{"formula": "melt-quenched amorphous La29Al5.9Si4.3O60.9", "xc": "ML-r2SCAN+rVV10", "remark": "a learned potential made the glass", "formation energy [eV/atom]": -3.60}